Properties predicted by machine learning for materials that may not exist (not calculations).

We ran ML-DFT (r2SCAN) on Ca2Hf3S8 in C2/m and found that its lattice contribution to the thermal conductivity at 300 K (directional average, single isotope per element, r2SCAN + BTE) is 3.7 W/(m K).
When orthorhombic Mg3Te2Se in No. 44 (temperature: 300) is calculated with ML-DFT (r2SCAN), the lattice contribution to the thermal conductivity at 300 K (directional average, single isotope per element, r2SCAN + BTE) is 11.6 W/(m K).
We ran ML-DFT (r2SCAN) on BaMnO2S in Cmcm (at 300 K) and found that its lattice thermal conductivity without isotope scattering is 8.9 W/(m K).
We ran ML-DFT (r2SCAN) on trigonal BaBAsS5 in No. 152 (300 K) and found that its lattice thermal conductivity without isotope scattering is 0.66 W/(m K).
We ran ML-DFT (r2SCAN) on K2NaBiF6 in Fm-3m (at 300 K) and found that its lattice thermal conductivity without isotope scattering is 0.89 W/(m K).
We ran ML-DFT (r2SCAN) on FeCo2BiO8 in Pna21 and found that its lattice contribution to the thermal conductivity at 300 K (directional average, single isotope per element, r2SCAN + BTE) is 8.6 W/(m K).
We ran ML-DFT (r2SCAN) on monoclinic TiTaSbO6 in No. 5 (temperature: 300) and found that its lattice contribution to the thermal conductivity at 300 K (directional average, single isotope per element, r2SCAN + BTE) is 2.71 W/(m K).
We ran ML-DFT (r2SCAN) on rhombohedral ZnBCN3 in No. 166 (temperature: 300) and found that its lattice contribution to the thermal conductivity at 300 K (directional average, single isotope per element, r2SCAN + BTE) is 6.9 W/(m K).
We ran ML-DFT (r2SCAN) on orthorhombic elemental chlorine in No. 58 (300 K) and found that its lattice thermal conductivity without isotope scattering is 1.27 W/(m K).
When triclinic C8H18N2S in No. 2 (300 K) is calculated with ML-r²SCAN+rVV10, the lattice thermal conductivity without isotope scattering is 1.44 W/(m K).
When NaNbW2Si6N12 in P63/mcm (temperature: 300) is calculated with ML-DFT (r2SCAN), the lattice contribution to the thermal conductivity at 300 K (directional average, single isotope per element, r2SCAN + BTE) is 76 W/(m K).
When cubic RaCu2AsPO8 in No. 205 (300 K) is calculated with ML-DFT (r2SCAN), the lattice thermal conductivity without isotope scattering is 1.94 W/(m K).
We ran ML-DFT (r2SCAN) on ZnAl3SiAs5 in P21/c (temperature: 300) and found that its lattice contribution to the thermal conductivity at 300 K (directional average, single isotope per element, r2SCAN + BTE) is 26.0 W/(m K).
When cubic NiAlCr4S8 in No. 216 is calculated with ML-DFT (r2SCAN), the lattice contribution to the thermal conductivity at 300 K (directional average, single isotope per element, r2SCAN + BTE) is 14.8 W/(m K).
When hexagonal sodium zinc antimonide in No. 186 (300 K) is calculated with ML-DFT (r2SCAN), the lattice thermal conductivity without isotope scattering is 1.91 W/(m K).
We ran ML-r²SCAN+rVV10 on monoclinic Cs2Rb11Ag2P5 in No. 4 (300 K) and found that its lattice thermal conductivity without isotope scattering is 0.39 W/(m K).
When orthorhombic Ra2WO5 in No. 62 is calculated with ML-DFT (r2SCAN), the lattice contribution to the thermal conductivity at 300 K (directional average, single isotope per element, r2SCAN + BTE) is 1.57 W/(m K).
We ran ML-DFT (r2SCAN) on triclinic Ag8BiGa7Se8S8 in No. 1 and found that its lattice contribution to the thermal conductivity at 300 K (directional average, single isotope per element, r2SCAN + BTE) is 0.42 W/(m K).
We ran ML-r²SCAN+rVV10 on Sr2YGaTe5 in Cmc21 (at 300 K) and found that its lattice thermal conductivity without isotope scattering is 1.18 W/(m K).
We ran ML-DFT (r2SCAN) on orthorhombic ordered Hg0.5Zn0.5Se in No. 33 (temperature: 300) and found that its lattice contribution to the thermal conductivity at 300 K (directional average, single isotope per element, r2SCAN + BTE) is 0.80 W/(m K).
We ran ML-DFT (r2SCAN) on monoclinic Cu9Te3Se2O22 in No. 4 (300 K) and found that its lattice thermal conductivity without isotope scattering is 1.84 W/(m K).
We ran ML-DFT (r2SCAN) on orthorhombic La2CoAlS5 in No. 36 (300 K) and found that its lattice thermal conductivity without isotope scattering is 2.27 W/(m K).
We ran ML-r²SCAN+rVV10 on tetragonal LISe in No. 121 (300 K) and found that its lattice thermal conductivity without isotope scattering is 7.7 W/(m K).
When alpha-MnB2O4 (300 K) is calculated with ML-r²SCAN+U, the lattice thermal conductivity without isotope scattering is 4.6 W/(m K).